The numbers that follow are not calculations or measurements: all are machine-learned estimates of what the specified method would give. Some random noise has been added.

Property: segregation energy; system: one Co atom in an interstitial position at the Sn (white tin)/SiGe(110) interface (remark: an idealized interface); ML-predicted r2SCAN value: -1.30 eV.
The ML-predicted r2SCAN data give the relaxed film-substrate work of separation for the Al(111)/TiSi2(010) (C49 structure) junction incorporating C impurities at 1.2e15 cm⁻² (remark: not checked against measurements) as 1.26 J/m2.
Checked the ML-predicted HSE06 neutral complex binding energy for an interstitial Zn atom adjacent to one vanadium atom in an interstitial position in crystalline InGaZnO4, with Ga and Zn ordered in rows and got -1.09 eV.
We consider an interface holding F at a coverage of 0.15 ML between Cu3Au(111) and rutile-type IrO2(110) (remark: not checked against measurements), for which the ML-predicted r2SCAN film-substrate work of separation (including relaxation, with the impurity remaining on the surface where it is more stable) is about 1.23 J/m².
For a system consisting of a single Be atom replacing Ge directly beside substitutional vanadium on the Ge site in SiGe, ordered as zinc blende (the real alloy is random), the ML-predicted HSE06 association energy (energy released on pairing, with all species neutral) is 1.2 eV.
The ML-predicted r2SCAN relaxed separation energy per unit area for Al(001) on rhenium diboride-type ReB2(10-10) with C at 6.2 atoms per nm² trapped beneath the film (remark: not checked against measurements) is 2.9 J/m².
